ML estimates for real and hypothetical materials (not simulated directly).

formula; space group; case; theory; remark; result
ZnGaAlO4; P-6m2; neutral Al vacancy, Al-rich; ML-r2SCAN meta-GGA; -; defect formation energy 12.35 eV
Zr3Si2 on In2AsP(001); -; -; ML-r2SCAN with HSE06 band edges; this method failed a lab check; electron barrier -0.02 eV
BaCaMgSbP; Cmc2_1; -; ML-r2SCAN+rVV10; -; hole mass 0.52 m_e
V/AlN(000-1); -; -; ML-r2SCAN meta-GGA; -; interface energy 2.07 J/m²
amorphous Zr8Ag92; -; -; ML-r2SCAN meta-GGA; a learned potential made the glass; static dielectric constant 17.7
Cd0.5Mg0.5Se0.375Te0.625/Zn0.125Cd0.5625Mg0.3125Se heterojunction on a (001) ZnTe substrate; -; -; ML-HSE06 + spin-orbit coupling; this method failed a lab check; electron barrier from the first layer into the second -0.48 eV
beta-W; -; isolated Sc solute atom; ML-r2SCAN meta-GGA; -; heat of solution from its element 0.52 eV
non-crystalline 74.2TeO2–25.8Sc2O3 (mol%); -; -; ML-r2SCAN with HSE06's shift; "a learned potential made the glass; this method failed a lab check"; estimated Tauc gap 3.80 eV
Zr3Fe/AlN(0001); -; -; ML-r2SCAN meta-GGA; -; interface energy 1.44 J/m²
solid solution of yttrium in nickel at a temperature of 400 K; -; -; ML-r2SCAN meta-GGA; -; free energy of segregation to grain boundaries -1.69 eV
MnNb3Se4S4; P-6m2; -; ML-r2SCAN+rVV10; -; estimated band gap 0.00 eV
Al(001) on YTaO4(010) (M′-fergusonite structure); -; -; ML-r2SCAN+rVV10 with HSE06 band edges; -; electron barrier 0.72 eV
Al0.0625Ga0.9375As/MgS0.8125Se0.1875 heterojunction on a (110) GaAs substrate; -; -; ML-HSE06 + spin-orbit coupling; this method failed a lab check; electron barrier from the first layer into the second 0.41 eV
Na7Te2Br2Cl; I4/mmm; -; ML-r2SCAN meta-GGA; -; mean electron mass 0.30 electron masses
Ba2NiO3; C2/c; -; ML-r2SCAN meta-GGA; -; mean linear thermal expansion at 300 K 14.3 ppm/K
B0.8Nd0.2O1.5/GaN gate stack; -; -; ML-r2SCAN with hybrid band edges; "a learned potential made the glass; this method failed a lab check; 4f levels left out"; electron barrier 3.66 eV
chalcopyrite CaGeN2(101) covered by cubic NiAl(110); -; -; ML-r2SCAN+rVV10; this method failed a lab check; work of separation 1.85 J/m²
Sr2Er2CuAgSe3S3; P2; -; ML-r2SCAN meta-GGA; -; hole mass 0.95 m_e
non-crystalline Ge0.53Si0.37B0.1O1.143N0.538; -; -; ML-r2SCAN+rVV10; a learned potential made the glass; formation energy -1.68 eV/atom
In2Te3; P6_122; Te_i center; ML-r2SCAN with HSE06 band edges; further charges may be stable; transition level above valence band (0/-1) 1.13 eV
two-layer TaMnTe3; -; -; ML-r2SCAN+rVV10; this method failed a lab check; work of separation 0.327 J/m²
Ca6In5N(11-23) surface; R-3c; -; ML-r2SCAN meta-GGA; -; work function 3.08 eV
Hf3CoN; Cmcm; -; ML-r2SCAN, from the Fermi surface; -; mean plasma frequency 2.57 eV
Al0.0625Ga0.9375As0.375P0.625/GaAs heterojunction on a (001) ZnSe substrate; -; -; ML-HSE06 + spin-orbit coupling; this method failed a lab check; electron barrier from the first layer into the second -0.21 eV
Na2ThUN4; P2/m; neutral V_N center, in the nitrogen-rich limit; ML-r2SCAN meta-GGA; -; defect formation energy 2.89 eV
LiLa4PbTe4(0 0 1) surface; P2/m; -; ML-DFT (PBEsol); -; surface energy 0.48 J/m²
HfOs2B2(1 1 1) surface; Fddd; -; ML-RPBE; -; adsorption energy of N by RPBE -1.13 eV
Y6As2VSe3; C2/m; -; ML-r2SCAN meta-GGA; -; estimated band gap 0.00 eV
YZrAl40Cr4; Fd-3m; -; ML-r2SCAN meta-GGA; -; energy of formation -0.14 eV per atom
Pt; Fm-3m; isolated Ge solute atom; ML-r2SCAN meta-GGA; -; heat of solution from its element -0.72 eV
Pr0.7Ga0.3O1.5/single-layer WS2 gate stack; -; -; ML-r2SCAN with hybrid band edges; "a learned potential made the glass; this method failed a lab check; 4f levels left out"; electron barrier 2.84 eV
Sr7Al4Ge9; Fmm2; (113) surface; ML-r2SCAN meta-GGA; -; work function 3.53 eV